{"formula": "Hf4Ni3Ir", "sg": "Pm", "case": "(10-1) slab", "xc": "ML-DFT (r2SCAN)", "work function [eV]": 3.88}